Task: estimate the ML-r²SCAN result for CaHfN2 [Pnma].
Answer: c-axis electron effective mass 0.77 m_0

Q: What does ML-r2SCAN+rVV10 give for KNd<sub>2</sub>YS<sub>2</sub>Cl<sub>2</sub>O<sub>9</sub> [C2/c, No. 15]?
A: The universal elastic anisotropy (A<sub>U</sub>) is 0.91.